# Learned estimates of DFT results

When BaKPO4 in Pnma is calculated with ML-r²SCAN, the low-frequency dielectric constant is 10.0. When Pr4Sr3O9 in C2/m is calculated with ML-r²SCAN, the low-frequency dielectric constant is 22.8.